Machine-learning estimates, not calculations

Compound; Theory; Remark; Work of separation W_sep [J/m²]
body-centered cubic Nb (110)/full-Heusler Co2FeAl (100); estimated r2SCAN+rVV10; -; 5.2
CuPd (110)/Al2SiO5 (101); estimated r2SCAN+rVV10; this method failed a lab check: a work of adhesion's change between two substrates; 0.8
body-centered cubic W (110)/monoclinic Hf2Te (001); estimated r2SCAN+rVV10; -; 2.5
rhombohedral HgIn (11-20)/hexagonal MnAs (10-10); estimated r2SCAN+rVV10; -; 1.2
Fd-3m MgRh2O4(111) on I-42d MgSiAs2(100); estimated r2SCAN+rVV10; -; 2.9
hexagonal Cr2AlC (10-10)/cubic YPd3 (110); estimated r2SCAN+rVV10; -; 2.6
ζ-Fe2N-type V2C (110)/hexagonal NbSe2 (0001); estimated r2SCAN+rVV10; -; 2.8
D03-ordered Fe3Al (100)/cubic antiperovskite Ca3PN (100); estimated r2SCAN+rVV10; this method failed a lab check: work of separation; 1.9
orthorhombic InS (100)/chalcopyrite AgAlTe2 (101); estimated r2SCAN+rVV10; -; 0.2
tetragonal MnIr (110)/TiO2 (110) (P42/mnm); estimated r2SCAN+rVV10; this method failed a lab check: work of separation; 1.8
cubic LuPd (110)/CrSi2-type NbGe2 (0001); estimated r2SCAN+rVV10; -; 2.8
Pm-3n V3Si(110) on Pm-3n V3Sb(110); estimated r2SCAN+rVV10; -; 6.6
cubic V3Sn (100)/cubic MgTe2 (100); estimated r2SCAN+rVV10; this method failed a lab check: work of separation; 2.2
P63/mmc InSe(0001) on Pmn21 Ag3PSe4(010); estimated r2SCAN+rVV10; -; 0.3
Fm-3m DyH2(111) on I-42m Cu2CdSiTe4(103); estimated r2SCAN+rVV10; this method failed a lab check: work of separation; 1.2
cubic InAs (111)A/hexagonal CdSe (0001)B; estimated r2SCAN+rVV10; -; 1.5
tetragonal Hf3Te2 (001)/rhombohedral ZnTiO3 (0001); estimated r2SCAN+rVV10; this method failed a lab check: work of separation; 0.5
rhombohedral CuAlO2 (01-12)/matlockite-type PbBrF (001); estimated r2SCAN+rVV10; -; 0.4
Fm-3m Rh(110) on R-3m Ca2AsI(0001); estimated r2SCAN+rVV10; this method failed a lab check: work of separation; 0.9
P63/mmc PdTe(0001) on Ibam V6Si5(011); estimated r2SCAN+rVV10; -; 2.9
Cu (111)/HfSi2 (111); estimated r2SCAN+rVV10; this method has passed no lab check, and failed one on pairs that react; 3
cubic HoTe (100)/orthorhombic Ca2Sn (100); estimated r2SCAN+rVV10; this method failed a lab check: work of separation; 0.8
hexagonal Be (0001)/tetragonal Fe2B (211); estimated r2SCAN+rVV10; -; 4.4
orthorhombic ScGe2 (010)/tetragonal AlGaAs2 (100) [zincblende (110)]; estimated r2SCAN+rVV10; this method failed a lab check: work of separation; 1.5